Estimates, from a fitted model

Room-temperature ML-estimated band-gap energy of La0.85Ce0.15F3: 5.39 eV

Room-temperature ML-estimated melting point of La3Cr2Te2: 1438 kelvins

Room-temperature ML-estimated Debye temperature of YbPdSi3: 272 K

Room-temperature ML-estimated band-gap energy of Tm2Te3 (space group Fddd): 0.70 eV

Room-temperature ML-estimated electron effective mass m_e* of Ge3As4 (P63/m): 0.172 m0

Room-temperature ML-estimated highest phonon frequency ω_max of BaCeN2: 691 cm⁻¹

Room-temperature ML-estimated volume per atom of K3GdGe2O7: 16.7 Å^3

Room-temperature ML-estimated lattice constant a of Zn2Te2Cl2O5 (P-4): 0.710 nm

Room-temperature ML-estimated band-gap energy of Nd2CdIrO6: 1.05 eV

Room-temperature ML-estimated Debye temperature of CaHg2P2: 211 K

Room-temperature ML-estimated lattice thermal conductivity of LuNi0.85Co0.15Sb (F-43m): 4.4 W m⁻¹ K⁻¹

Room-temperature ML-estimated elastic constant c11 of La2Nb6Sn5: 170 gigapascals